Estimated by a model fitted to DFT

| formula | method | remark | result |
|---|---|---|---|
| Pnma SrRuO3(010) on Fd-3m LaRh2(110) | ML-estimated r²SCAN+rVV10 | - | work of separation per unit area 3.19 J m⁻² |
| monoclinic MoO₂(010) on top of TiO(001) | ML-estimated r²SCAN+rVV10 | - | work of separation per unit area 2.31 J m⁻² |
| P4/mbm YB4(001) on I4/mmm Sr4As2O(001) | ML-estimated r²SCAN+rVV10 | this method failed a lab check: work of separation | work of separation per unit area 3.02 J m⁻² |
| MoO₂(010)–V(110) interface | ML-estimated r²SCAN+rVV10 | this method has passed no lab check, and failed one on pairs that react | interface separation energy 4.65 J m⁻² |
| Na(100) on top of Ir₃Ge₇(100) | ML-estimated r²SCAN+rVV10 | - | work of separation per unit area 1.4 J m⁻² |
| Fm-3m GeTe(110) on Fm-3m LiI(110) | ML-estimated r²SCAN+rVV10 | - | work of separation per unit area 0.49 J m⁻² |
| I-4 ZnGa2Te4(001) on Fd-3m ZnAl2O4(100) | ML-estimated r²SCAN+rVV10 | - | work of separation per unit area 1.24 J m⁻² |
| PdCoO₂(0001) on top of Ni₃B(010) | ML-estimated r²SCAN+rVV10 | - | work of separation per unit area 4.78 J m⁻² |
| Cmcm TaB(010) on Fm-3m VN(100) | ML-estimated r²SCAN+rVV10 | - | work of separation per unit area 3.58 J m⁻² |
| ZrIr₃(111) on top of MoSi₂(001) | ML-estimated r²SCAN+rVV10 | - | work of separation per unit area 4.4 J m⁻² |
| Ta₂Si(211) on top of RuB₂(001) | ML-estimated r²SCAN+rVV10 | - | work of separation per unit area 4.55 J m⁻² |
| Ca₃PN(110) on top of cubic CsPbBr₃(110) | ML-estimated r²SCAN+rVV10 | - | work of separation per unit area 0.64 J m⁻² |
| In(101) on top of Ti₂Se(010) | ML-estimated r²SCAN+rVV10 | - | work of separation per unit area 2.07 J m⁻² |
| Hf(0001) on Si3N4(10−10) (β-silicon nitride structure) | ML-estimated r²SCAN+rVV10 | this method failed its lab check | interface separation energy 3.27 J m⁻² |
| P4/mmm Sr2Nb5O9(001) on Ima2 Ba2In2O5(100) | ML-estimated r²SCAN+rVV10 | this method failed a lab check: work of separation | work of separation per unit area 2.04 J m⁻² |
| R-3m MoB2(10-14) on P-3m1 Pr2O2S(01-11) | ML-estimated r²SCAN+rVV10 | this method failed a lab check: work of separation | work of separation per unit area 1.31 J m⁻² |
| ScAs(100) on top of tetragonal ZrO₂(001) | ML-estimated r²SCAN+rVV10 | this method failed a lab check: work of separation | work of separation per unit area 1.2 J m⁻² |
| Ta₂C(01−12)–Co(0001) interface | ML-estimated r²SCAN+rVV10 | this method has passed no lab check, and failed one on pairs that react | interface separation energy 3.96 J m⁻² |
| graphite-type C(0001)–Al(111) interface | ML-estimated r²SCAN+rVV10 | this method failed its lab check | interface separation energy 0.22 J m⁻² |
| Pt(110) on top of MoSe₂(0001) | ML-estimated r²SCAN+rVV10 | this method failed a lab check: work of separation | work of separation per unit area 1.61 J m⁻² |
| TiRu(110) on top of FeSi(110) | ML-estimated r²SCAN+rVV10 | this method failed a lab check: work of separation | work of separation per unit area 4.92 J m⁻² |
| ZnTe(100) on top of CsAu(100) | ML-estimated r²SCAN+rVV10 | - | work of separation per unit area 1.19 J m⁻² |
| Bi(0001) on top of RbErO₂(10-14) | ML-estimated r²SCAN+rVV10 | this method failed a lab check: work of separation | work of separation per unit area 0.34 J m⁻² |
| TbHg(111) on top of NbRh₃(100) | ML-estimated r²SCAN+rVV10 | - | work of separation per unit area 3.62 J m⁻² |
| hexagonal NbN(10-10) on top of Zr₅Ge₃(10-10) | ML-estimated r²SCAN+rVV10 | - | work of separation per unit area 3.53 J m⁻² |
| CoSi₂(111) on top of Pt₃Ge(101) | ML-estimated r²SCAN+rVV10 | - | work of separation per unit area 3.3 J m⁻² |
| PbTi₃O₇(001) on top of BaZnO₂(10-10) | ML-estimated r²SCAN+rVV10 | - | work of separation per unit area 1.79 J m⁻² |
| Ni(001) on TiSi2(001) (C49 structure) | ML-estimated r²SCAN+rVV10 | this method has passed no lab check, and failed one on pairs that react | interface separation energy 4.49 J m⁻² |
| MgBe₂N₂(0001) on top of MgPdF₆(0001) | ML-estimated r²SCAN+rVV10 | - | work of separation per unit area 2.83 J m⁻² |
| monoclinic MoO₂(010) on top of ZrRh₃(111) | ML-estimated r²SCAN+rVV10 | - | work of separation per unit area 2.81 J m⁻² |
| Fm-3m Rh2P(110) on Fd-3m YPt2(110) | ML-estimated r²SCAN+rVV10 | - | work of separation per unit area 3.36 J m⁻² |
| Pmmn Ag3Sn(001) on R-3m LiRhO2(10-14) | ML-estimated r²SCAN+rVV10 | this method failed a lab check: work of separation | work of separation per unit area 1.49 J m⁻² |